Ba6TiO8 (Fm-3m) by ML-r²SCAN => hole effective mass m_h* 1.37 m0
Na3(B12H12)Cl (R-3m) by ML-r²SCAN (remark: without LO-TO splitting) => top zone-centre optical mode 2678 cm-1
Sc3Al2InSi2Pt (I-42d) by ML-r²SCAN => estimated energy band gap 0.00 eV
KNdW2O8 (P1) by ML-PBEsol+U, on the structure from r²SCAN => ε_∞ 3.96
NbN(100) [Fm-3m]/Ca4As2O(101) [I4/mmm] stack by ML-r²SCAN+rVV10 with HSE06 band edges (remark: this method failed a lab check) => Schottky barrier height for electrons 0.66 eV
non-crystalline Sc0.42C0.58 (density 2.380 g/cm³) by ML-r²SCAN (remark: a learned potential made the glass) => total dielectric constant (electronic + ionic) 17.3
a-SiO2/a-HfO2 interface with Zr–Sn oxide interlayer (cation ratio 75:25) by ML-r²SCAN (remark: a learned potential made the glass; this method failed a lab check; the HfO2 is largely crystalline) => ΔVt -0.140 V
Ca2YInS5 (Cmc21), (100) facet, from the bulk band edges by ML-HSE => valence band maximum below the vacuum level 5.99 eV
non-crystalline hafnium strontium oxynitride (Sr/(Hf+Sr) = 0.1, N/(N+O) = 0.5) by ML-r²SCAN with HSE06's shift (remark: a learned potential made the glass; this method failed a lab check) => estimated band gap energy by the Tauc method 3.22 eV
TlClO3 (P213) by ML-r²SCAN (remark: without LO-TO splitting) => top zone-centre optical mode 996 cm-1
Ag (Fm-3m), Rh as a dilute alloying solute by ML-r²SCAN => impurity solution energy relative to its pure element 0.75 eV
Sr0.5Pb0.5SnO3/CaSnO3 heterostructure, pseudomorphic on CaHfO3(001) by an ML model of a dielectric-dependent hybrid with spin–orbit coupling (remark: this method failed a lab check) => conduction band offset of CaSnO3 with respect to Sr0.5Pb0.5SnO3 0.21 eV
In(SeO4)F (R-3c) by ML-r²SCAN+rVV10 => κ_L (avg., isotopically pure, 300 K, r2SCAN-BTE) 2.31 W/mK
a-SiO2/a-HfO2 interface with Be–In oxide interlayer (cation ratio 75:25) by ML-r²SCAN (remark: a learned potential made the glass; this method failed a lab check; the HfO2 is largely crystalline) => ΔVt 0.057 V
Si3H2INO4 (I-42m) by ML-r²SCAN+rVV10 => estimated energy band gap 4.18 eV
BaTe3 (P-421m), Br incorporated on the Te sublattice by ML-r²SCAN+rVV10 with HSE06 band edges (remark: further charges may be stable) => E(+1/0) - E_VBM 0.90 eV
Y3Ni4Zn7 (C2/m) by ML-r²SCAN => estimated energy band gap 0.00 eV
sulvanite-type Cu3TaTe4, H in an interstitial position, in the growth that favours it most by ML-r²SCAN+rVV10 with HSE06 band edges (remark: further charges may be stable) => formation energy ΔE_f with the Fermi level at the center of the bandgap 1.79 eV
Rb2O(110) [Fm-3m] on top of BiSe2(100) [C2/m] by ML-r²SCAN+rVV10 (remark: this method failed a lab check) => work of separation (WoS) 1.10 J m-2
MnPdO3 (R-3), (0001) facet by ML-r²SCAN+U+rVV10 => valence band maximum below the vacuum level 5.26 eV
SnSb2Te4(0001) [R-3m] on top of CaPdF6(11-20) [R-3] by ML-r²SCAN+rVV10 (remark: this method failed a lab check) => work of separation (WoS) 0.48 J m-2
CaZn5Te2S4 (P-1) by ML-r²SCAN+rVV10, quasi-harmonic to first order => r2SCAN-calculated average linear thermal expansivity at T = 300 K 7.8 ppm/K
MgSr7S16 (R-3) by ML-HSE => estimated energy band gap 3.09 eV
β-YF3-type YF3(010) covered by Ir(111) by ML-r²SCAN+rVV10 with HSE06 band edges => Schottky barrier height for electrons 4.54 eV